PrSrBS4(001) surface (No. 11), from the bulk band edges / ML-r²SCAN (remark: 4f levels left out) / ionisation energy 3.59 eV
CuBa2TeO6(121) surface (No. 87), from the bulk band edges / ML-HSE06 / ionisation energy 6.94 eV
Nb2Ti2O9(111) surface (No. 59) / ML-r²SCAN / surface energy γ 0.76 J m-2
AlAs1−xSbx (x = 0.4375)/InxAl1−xSb (x = 0.5625) interface grown on In0.25Al0.75Sb(001) / ML-HSE06 + spin-orbit coupling (remark: this method failed a lab check) / barrier height for holes going from AlAs0.5625Sb0.4375 to In0.5625Al0.4375Sb -0.33 eV
MoZnO4 (No. 63) / ML-r2SCAN+U / electron effective mass m* 3.0 m_0
Co3Si2(0001) surface (No. 164) / ML-LDA / vacuum work function 4.78 eV
In2Ta4O11 (R-3c) / ML-r²SCAN / estimated energy gap 1.38 eV
Bi8CN7 (P-1) / ML-r²SCAN / average linear thermal expansivity at T = 300 K 14.2 10⁻⁶/K
crystalline SrMo/amorphous Al2O3 stack, interfacial oxygen 2 nm⁻² / ML-r²SCAN (remark: a learned potential made the glass) / unrelaxed W_sep 2.69 J m-2
VNiLiO4 (No. 13) / ML-r2SCAN+U and PBEsol+U / electronic contribution to the dielectric constant 5.66
Cd2MgN2(101) surface (No. 137) / ML-r2SCAN+rVV10 / ionisation energy 4.25 eV
AlGa3Ag6B2Te12 (P-1), (001) surface / an ML model of the study of adsorption in HSE06+D4 (starting from r2SCAN+rVV10's structures) / energy of adsorption of sulfur from D4-corrected HSE06 0.21 eV
a-SiO2/a-HfO2 interface with Nd–Mo oxide interlayer (cation ratio 75:25) / ML-r²SCAN (remark: a learned potential made the glass; this method failed a lab check; the HfO2 is largely crystalline) / change in threshold voltage -0.445 V
amorphous SiO2/HfO2 with an oxide layer of 50% Ca and 50% V, at 10.9×10¹⁴ cations/cm² / ML-r²SCAN (remark: a learned potential made the glass; this method failed a lab check; the HfO2 is largely crystalline) / change in threshold voltage -0.462 V
Ti3Mo2As6Ru (No. 123) / ML-r²SCAN / E_form -0.53 eV atom⁻¹
Sn2LiKTe3 (No. 31) / ML-r2SCAN+rVV10 (remark: without LO-TO splitting) / top zone-centre optical mode 308 cm^-1
WBeN2 (No. 194) / ML-r²SCAN / electronic contribution to the dielectric constant 11.0
largely disordered Ru3Sr/amorphous HfO2 stack / ML-r²SCAN (remark: a learned potential made the glass) / unrelaxed W_sep 3.30 J m-2
amorphous Hf–Te–Si–O–N (32.2 at.% Hf, 3 at.% Te, 2.2 at.% Si, 37.5 at.% O and 25 at.% N) / ML-r2SCAN with HSE06's shift (remark: a learned potential made the glass; this method failed a lab check) / estimated optical band gap E_g from the Tauc plot 3.34 eV
CaAs2Sb (No. 2) / ML-r2SCAN+rVV10 / bulk modulus 43.9 GPa
Sn2Al6La3Ba3Ge2 (No. 166) / ML-r²SCAN / bulk resistivity at room temperature 77 μΩ cm
CrIn28Sr3N32 (No. 156) / ML-HSE06 / estimated energy gap 0.96 eV
V6NiSn (Pm-3), (312) surface / ML-r²SCAN / vacuum work function 4.00 eV
ErSi/BAs (001) Schottky junction / ML-r²SCAN / interfacial energy per unit area (γ_int) 0.21 J m-2